A fitted model's guesses for known or invented materials

Crystal; Space group; Case; Theory; Remark; Result
interface between Pt(001) and Mo2C(101) (ζ-Fe2N type); -; -; ML-r²SCAN+rVV10; this method failed a lab check; W_sep 4.55 J/m²
Ta2Co2GaAs; Imm2, #44; (011) slab, from the bulk band edges; ML-DFT-HSE06; -; valence band maximum below the vacuum level 4.83 eV